Crystal; Space group; Case; Theory; Remark; Result
Al3Ni2SnRh2; P4/mmm; -; ML-DFT-r2SCAN; -; G 63 GPa
non-crystalline La-Y-Ge-O (cation ratio La:Y:Ge = 52:33:15); -; -; ML-DFT-r2SCAN; a learned potential made the glass; formation energy -3.34 eV/atom
GaWN3 (gallium tungsten nitride); C2/c, monoclinic; carbon-on-nitrogen substitution (C(N)); ML-DFT-HSE06; further charges may be stable; (+1/0) CTL above the VBM 0.66 eV
Al2Mo2O7 (aluminum molybdenum oxide); P2_1, monoclinic; -; ML-PBEsol+U; -; high-frequency relative permittivity 6.31
SrMgGe2O6; C2/c, monoclinic; Sr_Ge + Ge_Sr antisite pair, charge: 0; ML-r2SCAN+U; -; ΔE for site exchange of a nearby atom pair 5.03 eV
Zn2Sn2As3P; Aem2, orthorhombic; -; ML-r2SCAN and r2SCAN+rVV10; -; ε(0) 14.9
CsK2PdF5; P4/mbm; -; ML-DFT-r2SCAN; -; ε(0) 6.8
amorphous Al82Hf18 oxynitride with 11% N; -; -; ML-r2SCAN+rVV10; a learned potential made the glass; density (d) 4.66 g/cm³